Estimates, from a fitted model

For each compound: ML-estimated highest Γ-point phonon frequency [cm-1]; ML-estimated average atomic volume [Å³]; ML-estimated Debye temperature [K]; ML-estimated modulus of rigidity [GPa]; ML-estimated thermal conductivity λ [W m⁻¹ K⁻¹]
CaPd<sub>6</sub>: 260, 16.63, 296, 53, 40.7
Pr<sub>2</sub>MnMgO<sub>6</sub>: 682, 11.58, 475, 84, 2.91
NaScH2CO5 [Imma]: 3165, 10.91, 453, 24.1, 2.12
LiHg(CO<sub>3</sub>)F: 1525, 12.09, 262, 19.9, 1.44
Se<sub>0.31</sub>Te<sub>0.69</sub> [P3<sub>1</sub>21, no. 152]: 175, 30.8, 155, 15.3, 1.53
Si4Au2O11: 1064, 13.71, 344, 29.8, 10.1
Zr<sub>3</sub>Pb<sub>2</sub>O<sub>8</sub>: 723, 14.43, 357, 53, 2.09
LaFeSAs: 323, 20.8, 302, 40.3, 2.73
Cd<sub>2</sub>GeS<sub>4</sub> [Pnma, no. 62]: 409, 23.2, 240, 18.8, 1.66
Si<sub>2</sub>TeSe<sub>3</sub> [Cm, no. 8]: 482, 29.8, 139, 6.8, 2.73
Ni<sub>3</sub>GeO: 489, 11.27, 325, 52, 14.8
KAuO<sub>5</sub>: 958, 15.76, 205, 12.0, 1.66
Bi<sub>1.2</sub>Sb<sub>0.8</sub>Te<sub>3</sub>: 149, 32.9, 163, 19.3, 1.24
V<sub>0.06</sub>Cr<sub>0.94</sub>PdO<sub>2</sub>: 715, 11.04, 444, 74, 64
BaNbHO<sub>4</sub>: 2028, 13.89, 309, 29.1, 1.77
Er<sub>3</sub>Mg<sub>3</sub>Ti<sub>3</sub>O<sub>14</sub>: 763, 11.66, 542, 80, 3.40
Ir<sub>0.31</sub>Cr<sub>0.69</sub>O<sub>2</sub>: 764, 9.89, 580, 100, 15.4
LiBr<sub>0.84</sub>Cl<sub>0.16</sub>: 208, 20.4, 273, 16.8, 1.28
sodium tetrabromogallate (NaGaBr<sub>4</sub>): 284, 32.1, 135, 5.5, 0.70
CsYbAg<sub>2</sub>Cl<sub>6</sub> [P2<sub>1</sub>/c, no. 14]: 294, 27.0, 152, 9.3, 0.59
LaZnO<sub>2</sub>: 568, 15.26, 331, 42.4, 2.68
LiRuNO: 759, 10.03, 453, 62, 13.4
K<sub>3</sub>SeH: 730, 28.0, 236, 11.7, 1.62
Mn<sub>2</sub>PIO<sub>4</sub>: 1016, 15.85, 321, 27.3, 2.02
Li<sub>3</sub>Si<sub>2</sub>Ge<sub>3</sub>N<sub>3</sub>O<sub>7</sub>: 998, 11.42, 577, 57, 6.3
Li<sub>2</sub>ZnFeF<sub>7</sub>: 629, 10.95, 453, 33.8, 2.99
Br6Cd2Hg: 198, 30.2, 127, 8.3, 0.62
SrS<sub>4</sub>O<sub>13</sub>: 1393, 13.81, 292, 12.7, 1.42
Zr<sub>0.92</sub>Te<sub>0.08</sub>Cl<sub>4</sub>: 392, 28.4, 175, 7.3, 1.21
MnO6SiSm2: 826, 11.72, 467, 76, 2.62
Pr<sub>0.91</sub>Lu<sub>0.09</sub>VO<sub>4</sub>: 881, 14.51, 387, 43.2, 6.0
La<sub>0.2</sub>NbTe<sub>3.8</sub>Ir [Pmn2<sub>1</sub>, no. 31]: 254, 25.9, 185, 24.6, 1.37